Estimates from a network trained on simulations (not first-principles results):

AgAl2CuTe4 (I-4), nitrogen substitutional on tellurium (N_Te) / ML-DD-RSH-CAM (remark: further charges may be stable) / (0/−) defect level above the top of the valence band: 0.08 eV
Sr(SCN)2 (strontium thiocyanate) (C2/c), lithium substitutional on strontium (Li_Sr) / ML-HSE06 (remark: further charges may be stable) / (0/−) defect level above the top of the valence band: 0.75 eV
GaAlP2 (R3m), Ni on Ga's site / ML-HSE06 (remark: further charges may be stable) / (0/−) defect level above the top of the valence band: 0.55 eV
ordered GeSe0.75S0.25 (P-1), tin substitutional on selenium (Sn_Se) / ML-r2SCAN+rVV10 with HSE06 band edges (remark: further charges may be stable) / (0/−) defect level above the top of the valence band: 0.66 eV
Li3BS3 (lithium orthothioborate) (Pnma), erbium substitutional on lithium (Er_Li) / ML-r2SCAN with HSE06 band edges (remark: further charges may be stable; 4f levels left out) / (0/−) defect level above the top of the valence band: 3.84 eV
SrZrF6 (strontium hexafluorozirconate) (Cmme), lithium substitutional on strontium (Li_Sr) / ML-r2SCAN with HSE06 band edges (remark: further charges may be stable) / (0/−) defect level above the top of the valence band: 2.49 eV
AlBa3N3 (P63/m), antisite barium on the aluminum sublattice (Ba_Al) / ML-r2SCAN with HSE06 band edges (remark: further charges may be stable) / (0/−) defect level above the top of the valence band: 0.86 eV
Cs2S6ThU (Fm-3m), strontium substitutional on cesium (Sr_Cs) / ML-HSE06 (remark: further charges may be stable) / (0/−) defect level above the top of the valence band: 1.89 eV
Rb11SbTe4 (I4/m), sulfur substitutional on tellurium (S_Te) / ML-r2SCAN+rVV10 with HSE06 band edges (remark: further charges may be stable) / (0/−) defect level above the top of the valence band: 1.77 eV
Au2F8Sr (P21/c), fluorine vacancy (V_F) / ML-DD-RSH-CAM (remark: further charges may be stable) / (0/−) defect level above the top of the valence band: 6.91 eV
KS14TaW6 (P-6), nitrogen substitutional on sulfur (N_S) / ML-r2SCAN+rVV10 with HSE06 band edges (remark: further charges may be stable) / (0/−) defect level above the top of the valence band: 0.41 eV
Ca3(PO4)2 (TCP) (R-3m), sodium substitutional on calcium (Na_Ca) / ML-r2SCAN with HSE06 band edges (remark: further charges may be stable) / (0/−) defect level above the top of the valence band: 1.28 eV
GeO2 (P3121), Ni on Ge's site / ML-r²SCAN (remark: further charges may be stable) / (0/−) defect level above the top of the valence band: 2.58 eV
hexagonal tungsten bronze-type aluminum trifluoride, carbon substitutional on fluorine (C_F) / ML-HSE06 (remark: further charges may be stable) / (0/−) defect level above the top of the valence band: 6.29 eV
Sr3As4 (Fdd2), Li on As's site / ML-r2SCAN with HSE06 band edges (remark: further charges may be stable) / (0/−) defect level above the top of the valence band: 0.77 eV
B8CuDy2O16 (P21/c), phosphorus substitutional on oxygen (P_O) / ML-HSE06 (remark: further charges may be stable; 4f levels left out) / (0/−) defect level above the top of the valence band: 3.13 eV
InP (indium(III) phosphide) (P63mc), magnesium substitutional on indium (Mg_In) / ML-HSE06 (remark: further charges may be stable) / (0/−) defect level above the top of the valence band: 0.05 eV
ordered Hg0.5Cd0.5O (R-3m), nitrogen substitutional on oxygen (N_O) / ML-r2SCAN with HSE06 band edges (remark: further charges may be stable) / (0/−) defect level above the top of the valence band: 1.62 eV
ZnAlSbTe (R3m), C on Sb's site / ML-r2SCAN+rVV10 with HSE06 band edges (remark: further charges may be stable) / (0/−) defect level above the top of the valence band: 0.04 eV
Sr3(BO3)P (P63/mmc), C on P's site / ML-HSE06 (remark: further charges may be stable) / (0/−) defect level above the top of the valence band: 1.81 eV
ordered AlSb0.25As0.75 (P-43m), oxygen substitutional on antimony (O_Sb) / ML-r2SCAN+rVV10 with HSE06 band edges (remark: further charges may be stable) / (0/−) defect level above the top of the valence band: 1.15 eV
AgRbSe4 (P212121), gold substitutional on selenium (Au_Se) / ML-r2SCAN+rVV10 with HSE06 band edges (remark: further charges may be stable) / (0/−) defect level above the top of the valence band: 0.96 eV
Mg2Al4Si5O18 (Cccm), Cu on Mg's site / ML-DD-RSH-CAM (remark: further charges may be stable) / (0/−) defect level above the top of the valence band: 6.57 eV
Mg2N3Sb (Cmc21), carbon substitutional on nitrogen (C_N) / ML-HSE06 (remark: further charges may be stable) / (0/−) defect level above the top of the valence band: 1.54 eV
K3SbO3 (I-43m), K on Sb's site / ML-r2SCAN with HSE06 band edges (remark: further charges may be stable) / (0/−) defect level above the top of the valence band: 1.51 eV
AgBO2 (silver metaborate) (Cc), phosphorus substitutional on boron (P_B) / ML-DD-RSH-CAM (remark: further charges may be stable) / (0/−) defect level above the top of the valence band: 3.14 eV
BaLiPuS3 (Cmcm), lithium vacancy (V_Li) / ML-r2SCAN+rVV10 with HSE06 band edges (remark: further charges may be stable) / (0/−) defect level above the top of the valence band: 0.37 eV
BiScSe3 (P21/m), antisite bismuth on the selenium sublattice (Bi_Se) / ML-r2SCAN+rVV10 with HSE06 band edges (remark: further charges may be stable) / (0/−) defect level above the top of the valence band: 0.44 eV
AlVO4 (P-1), N on O's site / ML-HSE06 (remark: further charges may be stable) / (0/−) defect level above the top of the valence band: 2.31 eV
Al4COS3 (P-1), antisite sulfur on the carbon sublattice (S_C) / ML-HSE06 (remark: further charges may be stable) / (0/−) defect level above the top of the valence band: 3.42 eV
SrS2 (strontium disulfide) (C2/c), interstitial hydrogen (H_i) / ML-r2SCAN+rVV10 with HSE06 band edges (remark: further charges may be stable) / (0/−) defect level above the top of the valence band: 1.35 eV
BeLiN (P21/c), cobalt substitutional on lithium (Co_Li) / ML-r2SCAN with HSE06 band edges (remark: further charges may be stable) / (0/−) defect level above the top of the valence band: 3.58 eV